Estimates, from a fitted model

Columns: ML-estimated bulk modulus [GPa]; ML-estimated volume per atom [Å³]
SSiO4 | 26.1, 12.85
Al2O7Sc2Sr | 163, 11.17
KYO2 (potassium yttrium oxide) | 85, 15.93
KCa4PtAuO8 | 105, 13.61
NbTmO4 | 177, 12.03
Ba5Mg3 intermetallic | 13.9, 46.2
Hf0.6Ti0.4Be12 intermetallic | 131, 9.00
Ca0.9Sr0.1Co1.88As2 (calcium strontium cobalt arsenide) | 65, 16.83